Estimates for ideal, clean interfaces

Task: estimate the ML-predicted r2SCAN+rVV10 result for Fm-3m Cu(111) on I4/mmm Ba4Sb2O(001) (remark: this method failed a lab check: work of separation).
Answer: ideal work of separation (W<sub>sep</sub>) 1.1 J/m²